At the ML-hybrid DFT (HSE06) level, Sr2TiO(PO4)2 (No. 9) shows an optical permittivity ε_opt of 3.25.

At the ML-DFT (r2SCAN) level, Li2Pt2Ti2O9 (No. 165) shows a predicted E_g of 2.03 eV.

According to ML-r2SCAN+rVV10, Pb(001) on top of BeO(10−10) (remark: this method failed a lab check) has a separation work of 0.33 J/m².

At the ML-r2SCAN with HSE06 band edges level, Ag3Sn on GaN(000-1) (remark: this method failed a lab check) shows a barrier height Φ_Bn of 1.96 eV.

According to ML-DFT (r2SCAN), Nb3V2Cr10Ge5 (No. 166) has an incompressibility of 174 GPa.

At the ML-hybrid DFT (HSE06) level, Bi7TiNi8Ge32 (No. 1) shows a predicted E_g of 0.00 eV.

According to ML-r2SCAN+rVV10, amorphous Si22Sb5Te73 (remark: a learned potential made the glass) has a formation energy relative to the pure elements of 0.04 eV/atom.

According to ML-DFT (r2SCAN), a (111) slab of Cs2AgScF6 (No. 225) has an ionization potential of 5.09 eV.

According to ML-r2SCAN+rVV10, amorphous Si75B12Zr7Y6 oxide (remark: a learned potential made the glass) has a formation energy relative to the pure elements of -3.01 eV/atom.

At the ML-r2SCAN+rVV10 level, Nb2Cd7In32IrSe29 (No. 47) shows a predicted E_g of 0.00 eV.

At the ML-r2SCAN with HSE06 band edges level, F on O's site in BaAg2O2 (I41/amd) (remark: further charges may be stable) shows a (-/0) acceptor level above the valence band of 2.17 eV.

At the ML-DFT (r2SCAN) level, HfZr6MoRh4 (P21/m) shows a predicted E_g of 0.00 eV.